Estimates, from a fitted model

For each compound: ML-estimated heat of formation [eV/atom]; ML-estimated thermal conductivity [W/m·K]; ML-estimated volume per atom [Å³]
neodymium dioxide, -3.2, 4.62, 13.9
K3NdC3O9, -2.3, 1.26, 14.4
LuInO3, -2.9, 11.8, 13.6
SrGaH5, -0.27, 2.04, 12.2
InN2, 0.32, 28.6, 11.8
Sr14Si19, -0.46, 4.57, 26
TmFe4Ga8, -0.32, 9.7, 14.9
ErRb3Br6 (space group P2_1/c), -2.1, 0.61, 38
Al(AgO)3, -1.3, 1.56, 14.1
ZnN3, 0.43, 2.87, 14.2
RbCr2PO6F6, -2.2, 1.30, 15.0
Tl(AgTe)2 (space group I4/mmm), -0.15, 5.7, 27
SrSc4Bi2O10 (space group P-1), -3.0, 1.72, 13.4
KZr2Rh, -0.30, 15.9, 27
Mn2ZnO8, -1.2, 2.95, 14.3
Sr0.78Yb0.075Er0.015F2.22, -3.9, 1.89, 14.9
Sc2Al, -0.45, 13.7, 21
Gd2Sn2PbO8, -2.6, 1.88, 13.7
CrH5, 0.15, 5.6, 7.8
Ir3Al1.9305Ga0.0195, -0.71, 29.4, 13.7
OsCl4 (space group P2/c), -0.58, 2.43, 25
Sb2Hg3 (space group R-3m), 0.03, 5.4, 28
MgH8Br2O4, -1.3, 1.50, 12.0
Ca4Mn2SiO10, -2.9, 2.12, 11.8
Ag8SnTe6, -0.17, 0.268, 26
MnSn, -0.09, 8.5, 18.7
BePbBrF3, -2.5, 0.91, 17.2
S5Pb3, -0.35, 1.03, 25
HTcO4, -1.3, 2.77, 12.9
K3GaSe4, -1.1, 0.90, 32
PO2, -2.2, 5.0, 13.5
CaGa5, -0.30, 21.8, 20